ML-r²SCAN gives orthorhombic Au4Ca2Ba (No. 71) a r.m.s. Fermi speed of 6.06 ×10⁵ m/s.
ML-r²SCAN+rVV10 shifted to the HSE06 gap gives triclinic Ti3H11ClNOP (No. 2) a direct absorption onset at α = 1 μm⁻¹ of 2.56 eV.
ML-r²SCAN shifted to the HSE06 gap gives tetragonal SnSbS2F (No. 129) an optical constant n at 589 nm of 2.96.
ML-r²SCAN+rVV10 gives orthorhombic AgLaSrTeS2 (No. 63) an effective electron mass in the c direction of 1.56 m0.
ML-r²SCAN predicts that Mg3Mo8C7 (Pmmm) has a plasmonic quality factor −ε1/ε2 at 633 nm of 0.01.
ML-r²SCAN gives monoclinic GaMn8Ti3 (No. 8) a longitudinal acoustic velocity of 5.25 km s⁻¹.
ML-r²SCAN with HSE06 band edges gives C on Bi's site in Y3BiO7 (P-1) (remark: further charges may be stable) a (0/1-) charge transition level below the CBM of 1.72 eV.
ML-r²SCAN+rVV10 predicts that tetragonal Zn3Zr4P8 (No. 121) has a ΘD of 441 K.
ML-r²SCAN gives trigonal Ag2CuCa (No. 156) a ρ0λ along the best axis of 12.1 ×10⁻¹⁶ Ω m².
ML-r²SCAN+rVV10 shifted to the HSE06 gap predicts that monoclinic LaKGeSe4 (No. 11) has a direct absorption onset at α = 1 μm⁻¹ of 2.64 eV.
ML-r²SCAN gives tetragonal In3La3Ca6Ge3N4 (No. 123) a ratio of absorption cross-section to particle volume for a small sphere suspended in water at wavelengths of 400 to 700 nm of 15.0 μm²/μm³.
ML-r²SCAN predicts that Ni3Zn2Si (Cmmm) has an interband contribution to ε2 at 0.5 eV of 42.7.
ML-r²SCAN predicts that monoclinic Sc2CoNbHf (No. 12) has an elastic stiffness constant C13 of 68 GPa.
ML-r²SCAN shifted to the HSE06 gap gives orthorhombic K3IO5 (No. 63) a direct absorption onset at α = 10 μm⁻¹ of 5.52 eV.
ML-r²SCAN gives rhombohedral In8NbHf3 (No. 160) an imaginary part of the relative permittivity at 633 nm of 28.7.
ML-r²SCAN gives monoclinic PdWLa4 (No. 15) an interband contribution to ε2 at 0.75 eV of 58.